Approximate values from a learned model for real and hypothetical materials (not simulated directly)

Bi2TeSe2 (R-3m), Fe dopant on a Bi site (Fe_Bi) by ML-r2SCAN+rVV10 with HSE06 band edges (remark: further charges may be stable) => transition level ε(-/0) measured from the VBM 0.6 eV
monolayer PtSe2 on Sn(100) by ML-r2SCAN+rVV10 => unrelaxed interfacial cleavage energy 0.5 J/m²
R-3c LaAlO3(0001) on P-3m1 ZrSe2(0001), fit 2 by ML-r2SCAN+rVV10 with HSE06 band edges => valence-band offset (LaAlO3 minus ZrSe2) -1.4 eV
ScGa6Al2 (P21/c) by ML-r2SCAN => bulk modulus K 71 GPa
amorphous Zr52Bi26Co22 oxide by ML-r2SCAN+rVV10 (remark: a learned potential made the glass) => ρ 6.5 g/cm3
a-SiO2/a-HfO2 interface with Li–Y oxide interlayer (cation ratio 75:25) by ML-r2SCAN (remark: a learned potential made the glass; this method failed a lab check; the HfO2 is largely crystalline) => V_th shift -0.76 V
β-Al1.25In0.5Ga0.25O3/β-AlIn0.5Ga0.5O3 on β-Al0.75In0.5Ga0.75O3(001) by an ML model of a dielectric-dependent hybrid+SOC (remark: this method failed a lab check) => valence-band offset (β-Al1.25In0.5Ga0.25O3 minus β-AlIn0.5Ga0.5O3) -0.1 eV
Ni0.69Ba0.17Y0.06P0.08 glass by ML-r2SCAN (remark: a learned potential made the glass) => ρ 6.7 g/cm3
Na6Ca2Cd3Pb7Cl30 (P21) by ML-r2SCAN+rVV10 => ΔH_f -1.8 eV/atom
ML α-In2Se3 (tetrahedral In down) on an Au(111) electrode by ML-r2SCAN+rVV10 with HSE06 band edges (remark: this method failed a lab check) => electron injection barrier 0.6 eV
Ba2Al6O11 (Pnnm), (210)-oriented surface by ML-r2SCAN => E_surf 1.5 J/m²
film of BaMo on amorphous ZrO2, interfacial oxygen 2 nm⁻² by ML-r2SCAN (remark: a learned potential made the glass) => work of separation with slabs frozen at the interface geometry 2.8 J/m²